Estimated by a model fitted to DFT

1. film of rhombohedral NiS (02-21) on tetragonal Ti5Se4 (110): ML-r²SCAN+rVV10 work of separation (WoS) 1.33 J/m^2